Machine-learning estimates, not calculations

Fm-3m ZrN(100) on R-3 Y6WO12(01-12) by ML-estimated r²SCAN+rVV10 (remark: this method failed a lab check: work of separation) → work of separation 1.48 J/m²
Cmc21 Zn2PN3 (100)/R-3c NaNO3 (10-11) interface by ML-estimated r²SCAN+rVV10 → work of separation 0.59 J/m²
FeB-type TiB (101)/Ca (111) interface by ML-estimated r²SCAN+rVV10 (remark: this method has passed no lab check, and failed one on pairs that react) → work of separation 2.22 J/m²
R-3c LaAlO3 (01-12)/Fm-3m YN (100) interface by ML-estimated r²SCAN+rVV10 → work of separation 0.89 J/m²
I-42d ZnGeP2 (101)/C2/m Al2O3 (100) interface by ML-estimated r²SCAN+rVV10 → work of separation 0.35 J/m²
P-421c Pd4Se (001)/P21/m ZrS3 (001) interface by ML-estimated r²SCAN+rVV10 (remark: this method failed a lab check: work of separation) → work of separation 1.19 J/m²
Fd-3m ZrMo2 (110)/R-3m Sr3V2O8 (01-12) interface by ML-estimated r²SCAN+rVV10 (remark: this method failed a lab check: work of separation) → work of separation 1.68 J/m²
Pbam Ti9Se2 (010)/Cmcm YGe (111) interface by ML-estimated r²SCAN+rVV10 → work of separation 1.85 J/m²
Pm-3m CsCl (110)/I-42d CuInSe2 (110) interface by ML-estimated r²SCAN+rVV10 → work of separation 0.36 J/m²
R-3m MoB2 (10-14)/Imma BaAg2 (011) interface by ML-estimated r²SCAN+rVV10 → work of separation 1.78 J/m²
Pm-3m TbZn (100)/Fm-3m Pd (110) interface by ML-estimated r²SCAN+rVV10 → work of separation 4.54 J/m²
Fm-3m VN (100)/R-3c TeO3 (11-20) interface by ML-estimated r²SCAN+rVV10 (remark: this method failed a lab check: work of separation) → work of separation 4.32 J/m²